Within ML-r2SCAN+rVV10, the (111) surface of Y2SbTe3 in P-4m2 is found to have an E_vac − E_F of 4.4 eV.
tetragonal Zn2Sc3La in P4/mmm, No. 123 was studied in ML-r²SCAN (remark: without LO-TO splitting), where its highest-frequency Γ mode without LO–TO splitting equals 219 1/cm.